Estimated by a model fitted to DFT

Im-3m Ta(110) on I41/amd TbPO4(110) by ML-r²SCAN+rVV10 (remark: this method failed a lab check: work of separation) → ideal work of separation 1.69 J m⁻²
Fm-3m Pt(100) on I4/mcm Cr5B3(001) by ML-r²SCAN+rVV10 → ideal work of separation 6.48 J m⁻²
cubic SrCl2(110) on a rhombohedral KErS2(0001) substrate by ML-r²SCAN+rVV10 → ideal work of separation 0.36 J m⁻²
orthorhombic Ni2Si(001) on an orthorhombic BaAg2(121) substrate by ML-r²SCAN+rVV10 → ideal work of separation 2.13 J m⁻²
hexagonal MoP(0001) on a cubic NbN(100) substrate by ML-r²SCAN+rVV10 → ideal work of separation 3.5 J m⁻²
P63mc ZnS(10-10) [4H polytype] on P-6m2 GaSe(0001) by ML-r²SCAN+rVV10 → ideal work of separation 0.27 J m⁻²
Pmc21 AlInN2(010) [wurtzite (10-10)] on R-3m Sr3V2O8(0001) by ML-r²SCAN+rVV10 → ideal work of separation 1.18 J m⁻²
cubic Co2FeAl(111) on a cubic KH(100) substrate by ML-r²SCAN+rVV10 (remark: this method failed a lab check: work of separation) → ideal work of separation 1.06 J m⁻²
P63/mmc Ru(0001) on P63/mmc Hf(10-10) by ML-r²SCAN+rVV10 → ideal work of separation 5.12 J m⁻²
hexagonal Mo2GaC(10-12) on a tetragonal NbP(103) substrate by ML-r²SCAN+rVV10 → ideal work of separation 2.62 J m⁻²
tetragonal TaO2(100) on a monoclinic TiS3(001) substrate by ML-r²SCAN+rVV10 (remark: this method failed a lab check: work of separation) → ideal work of separation 0.26 J m⁻²
cubic BeTe(110) on a rhombohedral B6O(01-12) substrate by ML-r²SCAN+rVV10 → ideal work of separation 1.23 J m⁻²
cubic Co2FeAl(111) on a monoclinic PbTi3O7(001) substrate by ML-r²SCAN+rVV10 (remark: this method failed a lab check: work of separation) → ideal work of separation 2.25 J m⁻²
tetragonal NbP(001) on a tetragonal RuO2(100) substrate by ML-r²SCAN+rVV10 → ideal work of separation 4.06 J m⁻²
monoclinic Pt3Si(11-1) on an orthorhombic PbBr2(001) substrate by ML-r²SCAN+rVV10 (remark: this method failed a lab check: work of separation) → ideal work of separation 0.72 J m⁻²
tetragonal CdZnTe2(001) [zincblende (100)] on a cubic FeSi(100) substrate by ML-r²SCAN+rVV10 → ideal work of separation 1.63 J m⁻²
tetragonal Ta2B(101) on an orthorhombic CaH2(011) substrate by ML-r²SCAN+rVV10 (remark: this method failed a lab check: work of separation) → ideal work of separation 2.22 J m⁻²
Pm-3m ZrIr3(100) on I41/amd BaCu2O2(001) by ML-r²SCAN+rVV10 (remark: this method failed a lab check: work of separation) → ideal work of separation 2.74 J m⁻²
orthorhombic ZrGe(010) on an orthorhombic Sr2SnS4(100) substrate by ML-r²SCAN+rVV10 (remark: this method failed a lab check: work of separation) → ideal work of separation 1.11 J m⁻²
Sb(0001) on MoO2(100) (tugarinovite structure) by ML-r²SCAN+rVV10 (remark: this method has passed no lab check, and failed one on pairs that react) → ideal work of separation 0.52 J m⁻²
orthorhombic Ni2Si(001) on a hexagonal Pd2Ge(11-21) substrate by ML-r²SCAN+rVV10 → ideal work of separation 3.01 J m⁻²
cubic ThP(100) on a tetragonal Ba4Sb2O(001) substrate by ML-r²SCAN+rVV10 (remark: this method failed a lab check: work of separation) → ideal work of separation 0.6 J m⁻²
cubic MgAu(111) on an orthorhombic WP2(111) substrate by ML-r²SCAN+rVV10 → ideal work of separation 1.94 J m⁻²
tetragonal V3B2(100) on a hexagonal CdSe(10-10) substrate by ML-r²SCAN+rVV10 (remark: this method failed a lab check: work of separation) → ideal work of separation 2.03 J m⁻²
P6/mmm SrPd5(0001) on Pm-3m VRh3(111) by ML-r²SCAN+rVV10 → ideal work of separation 4.17 J m⁻²
Fm-3m NdTe(100) on Pm-3m SrHg(100) by ML-r²SCAN+rVV10 → ideal work of separation 0.95 J m⁻²
orthorhombic Li2PdO2(011) on a rhombohedral CuGaO2(11-20) substrate by ML-r²SCAN+rVV10 → ideal work of separation 1.54 J m⁻²
Pmmn CuTe(001) on P-6m2 ZrTe(10-11) by ML-r²SCAN+rVV10 → ideal work of separation 1.27 J m⁻²
In(101) on YAlO3(001) (orthorhombic perovskite structure) by ML-r²SCAN+rVV10 (remark: this method failed a lab check: a work of adhesion's change between two substrates) → ideal work of separation 0.77 J m⁻²
hexagonal Zr5Ge3(10-10) on a cubic RbAu(110) substrate by ML-r²SCAN+rVV10 (remark: this method failed a lab check: work of separation) → ideal work of separation 1.58 J m⁻²
cubic CdS(100) on a tetragonal Cu2HgSiTe4(001) substrate by ML-r²SCAN+rVV10 → ideal work of separation 1.06 J m⁻²
Os(0001)/GaN(10−10) (wurtzite type) interface by ML-r²SCAN+rVV10 (remark: this method failed its lab check) → ideal work of separation 2.35 J m⁻²